Estimates from a network trained on simulations for known or invented materials

- InAu2LaGe (P4/nmm, no. 129): ML-r²SCAN B0 95 GPa